Machine-learning estimates for known or invented materials (not first-principles results).

## Ta16Ca8SbP7 [Cmcm]
ML-r2SCAN meta-GGA results
dielectric loss factor ε″ at 633 nm wavelength: 16.0